Approximate values: calculated results with some random noise added.

For the hole barrier from the first layer into the second for the interface of InSb0.8125As0.1875 with InSb0.6875As0.3125 on In0.8125Al0.1875Sb(001) (remark: a layer has next to no gap), the approximate HSE06+SOC value is about -0.08 eV.
Estimated hole barrier from the first layer into the second for the interface of AlP0.125As0.875 with Al0.9375In0.0625As on Al0.875Ga0.125As(110) (approximate HSE06+SOC): about -0.3 eV.
The approximate HSE06+SOC hole barrier from the first layer into the second for Al0.0625Ga0.9375N/In0.125Al0.5Ga0.375N on GaN(0001) (remark: this method failed a lab check: barrier for holes) is -0.09 eV.
We consider InAs/AlAs0.3125Sb0.6875 on AlAs0.3125Sb0.6875(110), for which the approximate HSE06+SOC hole barrier from the first layer into the second is about 0.0 eV.
In approximate HSE06+SOC, the hole barrier from the first layer into the second associated with the interface of Ge0.84375Si0.15625 with Ge0.71875Si0.28125 on Si0.28125Ge0.71875(110) is about 0.13 eV.
Checked the approximate HSE06+SOC hole barrier from the first layer into the second for the interface of germanium with Si0.3125Ge0.65625Sn0.03125 on Ge(001) and got 0.1 eV.
[approximate HSE06+SOC] The hole barrier from the first layer into the second for the interface of In0.8125Al0.1875As0.8125Sb0.1875 with gallium antimonide on GaSb(001) is about -0.50 eV.
